Values estimated by a neural network for possibly hypothetical materials (not calculations).

Calculations on Si-Y-Al-O glass (cation ratio Si:Y:Al = 57:22:21) with ML-r2SCAN+rVV10 (remark: a learned potential made the glass) yield a volumetric mass density of 3.1 g/cm3.